an ML model of a dielectric-dependent hybrid+SOC gives the NaSbO3/SrTi0.75Hf0.25O3 heterojunction grown on NdScO3(001) (remark: this method failed a lab check) a valence band offset (first layer relative to the second layer) of -0.63 eV.
an ML model of a dielectric-dependent hybrid+SOC predicts that the β-In0.25Al0.75GaO3/β-In0.5Al1.5O3 heterojunction grown on β-AlGaO3(010) (remark: this method failed a lab check) has a valence band offset (first layer relative to the second layer) of 0.27 eV.
an ML model of a dielectric-dependent hybrid+SOC predicts that the β-Ga2O3/β-AlGa0.75In0.25O3 heterojunction grown on β-Al0.25Ga1.75O3(010) (remark: this method failed a lab check) has a valence band offset (first layer relative to the second layer) of 0.07 eV.
an ML model of a dielectric-dependent hybrid+SOC predicts that the PbSnO3/CaHfO3 heterojunction grown on LaGaO3(001) (remark: this method failed a lab check) has a valence band offset (first layer relative to the second layer) of 0.82 eV.
an ML model of a dielectric-dependent hybrid+SOC gives the KNb0.25Ta0.75O3/YGaO3 heterojunction grown on LaAl0.75Lu0.25O3(001) (remark: this method failed a lab check) a valence band offset (first layer relative to the second layer) of 0.12 eV.
an ML model of a dielectric-dependent hybrid+SOC predicts that the β-Al0.25In0.25Ga1.5O3/β-AlGaO3 heterojunction grown on β-Al1.25In0.25Ga0.5O3(−201) (remark: this method failed a lab check) has a valence band offset (first layer relative to the second layer) of 0.35 eV.
an ML model of a dielectric-dependent hybrid+SOC predicts that the PbTi0.25Hf0.75O3/Y0.5La0.5InO3 heterojunction grown on LaScO3(001) (remark: this method failed a lab check) has a valence band offset (first layer relative to the second layer) of 0.78 eV.
an ML model of a dielectric-dependent hybrid+SOC gives the KNb0.25Ta0.75O3/PbTiO3 heterojunction grown on LSAT(001) (remark: this method failed a lab check) a valence band offset (first layer relative to the second layer) of -1.39 eV.
an ML model of a dielectric-dependent hybrid+SOC gives the KTaO3/SrTi0.25Zr0.75O3 heterojunction grown on PbHf0.75Sn0.25O3(001) (remark: this method failed a lab check) a valence band offset (first layer relative to the second layer) of 0.30 eV.
an ML model of a dielectric-dependent hybrid+SOC gives PbSn0.5Ti0.5O3/BaHf0.75Sn0.25O3 on PbSnO3(001) (remark: this method failed a lab check) a valence band offset (first layer relative to the second layer) of 1.17 eV.
an ML model of a dielectric-dependent hybrid+SOC gives CaSnO3/SrZr0.75Ti0.25O3 on SrTiO3(001) (remark: this method failed a lab check) a valence band offset (first layer relative to the second layer) of -0.49 eV.
an ML model of a dielectric-dependent hybrid+SOC gives Ba0.5Pb0.5Hf0.75Ge0.25O3/NaNb0.75Sb0.25O3 on KTa0.75Nb0.25O3(001) (remark: this method failed a lab check) a valence band offset (first layer relative to the second layer) of 0.62 eV.
an ML model of a dielectric-dependent hybrid+SOC gives KNbO3/PbZr0.5Ti0.5O3 on BiAl0.75Sc0.25O3(001) (remark: this method failed a lab check) a valence band offset (first layer relative to the second layer) of -1.18 eV.
an ML model of a dielectric-dependent hybrid+SOC gives CaZrO3/Ba0.5Sr0.5Sn0.75Ge0.25O3 on BaTiO3(001) (remark: this method failed a lab check) a valence band offset (first layer relative to the second layer) of 0.04 eV.
an ML model of a dielectric-dependent hybrid+SOC predicts that the CaSnO3/LaScO3 heterojunction grown on CaHf0.75Ge0.25O3(001) (remark: this method failed a lab check) has a valence band offset (first layer relative to the second layer) of -0.97 eV.
an ML model of a dielectric-dependent hybrid+SOC predicts that the Ag0.5Na0.5NbO3/BaTiO3 heterojunction grown on SrTiO3(001) (remark: this method failed a lab check) has a valence band offset (first layer relative to the second layer) of 0.39 eV.
an ML model of a dielectric-dependent hybrid+SOC predicts that the PbTiO3/KSb0.75Ta0.25O3 heterojunction grown on KTaO3(001) (remark: this method failed a lab check) has a valence band offset (first layer relative to the second layer) of 1.59 eV.
an ML model of a dielectric-dependent hybrid+SOC predicts that the PbGe0.75Zr0.25O3/SrTi0.5Sn0.5O3 heterojunction grown on SrTiO3(001) (remark: this method failed a lab check) has a valence band offset (first layer relative to the second layer) of 1.14 eV.
an ML model of a dielectric-dependent hybrid+SOC gives the β-AlGa0.75In0.25O3/β-Ga1.5In0.5O3 heterojunction grown on β-Al0.25Ga1.75O3(010) (remark: this method failed a lab check) a valence band offset (first layer relative to the second layer) of -0.13 eV.
an ML model of a dielectric-dependent hybrid+SOC gives the β-Ga0.5Al1.5O3/β-Ga1.25Al0.75O3 heterojunction grown on β-Al0.5Ga1.5O3(010) (remark: this method failed a lab check) a valence band offset (first layer relative to the second layer) of -0.16 eV.
an ML model of a dielectric-dependent hybrid+SOC gives the Ca0.5Pb0.5Sn0.75Ti0.25O3/BiScO3 heterojunction grown on KTa0.75Nb0.25O3(001) (remark: this method failed a lab check) a valence band offset (first layer relative to the second layer) of -0.01 eV.
an ML model of a dielectric-dependent hybrid+SOC gives the β-AlGa0.75In0.25O3/β-Al0.25In0.5Ga1.25O3 heterojunction grown on β-Sc2O3(010) (remark: this method failed a lab check) a valence band offset (first layer relative to the second layer) of -0.25 eV.
an ML model of a dielectric-dependent hybrid+SOC predicts that the NaTaO3/PbTi0.5Sn0.5O3 heterojunction grown on LaYO3(001) (remark: this method failed a lab check) has a valence band offset (first layer relative to the second layer) of -0.49 eV.
an ML model of a dielectric-dependent hybrid+SOC gives the Pb0.5Ba0.5HfO3/LaScO3 heterojunction grown on PbZr0.5Hf0.5O3(001) (remark: this method failed a lab check) a valence band offset (first layer relative to the second layer) of 0.40 eV.
an ML model of a dielectric-dependent hybrid+SOC predicts that β-Al1.25In0.5Ga0.25O3/β-Al0.75Ga1.25O3 on β-Al0.75Ga1.25O3(−201) (remark: this method failed a lab check) has a valence band offset (first layer relative to the second layer) of 0.31 eV.
an ML model of a dielectric-dependent hybrid+SOC gives NaTa0.5Sb0.5O3/NaSbO3 on Ba0.5Pb0.5TiO3(001) (remark: this method failed a lab check) a valence band offset (first layer relative to the second layer) of 0.09 eV.
an ML model of a dielectric-dependent hybrid+SOC gives BiAl0.75Sc0.25O3/LaAlO3 on KTa0.25Nb0.75O3(001) (remark: this method failed a lab check) a valence band offset (first layer relative to the second layer) of 0.63 eV.
an ML model of a dielectric-dependent hybrid+SOC predicts that the YInO3/SrSnO3 heterojunction grown on NdGaO3(001) (remark: this method failed a lab check) has a valence band offset (first layer relative to the second layer) of 1.02 eV.
an ML model of a dielectric-dependent hybrid+SOC predicts that the β-Ga0.75Al1.25O3/β-In0.25Al0.75GaO3 heterojunction grown on β-Al1.25In0.5Ga0.25O3(−201) (remark: this method failed a lab check) has a valence band offset (first layer relative to the second layer) of -0.30 eV.
an ML model of a dielectric-dependent hybrid+SOC gives the KNbO3/SrZrO3 heterojunction grown on Sr0.5Pb0.5Zr0.5Ti0.5O3(001) (remark: this method failed a lab check) a valence band offset (first layer relative to the second layer) of 0.61 eV.
an ML model of a dielectric-dependent hybrid+SOC gives the β-Al1.25In0.25Ga0.5O3/β-In0.5Al1.5O3 heterojunction grown on β-AlIn0.25Ga0.75O3(−201) (remark: this method failed a lab check) a valence band offset (first layer relative to the second layer) of -0.10 eV.
an ML model of a dielectric-dependent hybrid+SOC predicts that the PbHfO3/PbTiO3 heterojunction grown on PbZrO3(001) (remark: this method failed a lab check) has a valence band offset (first layer relative to the second layer) of -0.19 eV.